Estimates for ideal, clean interfaces

Calculations on Cd(0001) on TiO2(110) (brookite structure) with estimated r2SCAN+rVV10 (remark: this method failed a lab check: a work of adhesion's change between two substrates) yield a work of separation of 0.6 J/m².
Calculations on the β′-NbRu(110)/half-Heusler LiAlSi(100) interface with estimated r2SCAN+rVV10 (remark: this method failed a lab check: work of separation) yield a work of separation of 3.6 J/m².
With estimated r2SCAN+rVV10, we obtain for the rhombohedral ZnTiO3(10-14)/orthorhombic Ca2Si(011) interface a work of separation of 1.8 J/m².
Calculations on the cubic YbHg(100)/orthorhombic LaRh(010) interface with estimated r2SCAN+rVV10 yield a work of separation of 1.7 J/m².
Calculations on the hexagonal HfB2(10-11)/hexagonal InGaO3(11-20) interface with estimated r2SCAN+rVV10 (remark: this method failed a lab check: work of separation) yield a work of separation of 2.2 J/m².
Calculations on the cubic LaPt2(110)/cubic TaC(100) interface with estimated r2SCAN+rVV10 yield a work of separation of 2.5 J/m².
Calculations on the orthorhombic FeAl3Si2(100)/tetragonal TaP(101) interface with estimated r2SCAN+rVV10 yield a work of separation of 2.7 J/m².
With estimated r2SCAN+rVV10, we obtain for the monoclinic Bi2In4S9(001)/pyrochlore La2Zr2O7(110) interface a work of separation of 0.7 J/m².
Calculations on I4/mmm TaNi2(001) on Cmmm Ta5B6(010) with estimated r2SCAN+rVV10 yield a work of separation of 6.7 J/m².
With estimated r2SCAN+rVV10, we obtain for P-6m2 WC(10-10) on P63/mmc C(0001) a work of separation of 0.7 J/m².
Calculations on the orthorhombic NiGe(001)/orthorhombic Co2Si(001) interface with estimated r2SCAN+rVV10 yield a work of separation of 3.5 J/m².
Calculations on Ag(001) on Ti2N(111) (anti-rutile structure) with estimated r2SCAN+rVV10 (remark: this method has passed no lab check, and failed one on pairs that react) yield a work of separation of 2.3 J/m².
With estimated r2SCAN+rVV10, we obtain for R-3m Bi(01-12) on Pnma HfSi(210) a work of separation of 1.3 J/m².
With estimated r2SCAN+rVV10, we obtain for the tetragonal Ga2AsP(001) [zincblende (100)]/spinel MgIn2S4(100) interface a work of separation of 0.9 J/m².
Calculations on the rhombohedral KPrTe2(0001)/orthorhombic TlI(010) interface with estimated r2SCAN+rVV10 yield a work of separation of 0.3 J/m².
Calculations on the tetragonal TiSb2(101)/hexagonal Nb3Te4(10-10) interface with estimated r2SCAN+rVV10 yield a work of separation of 1.3 J/m².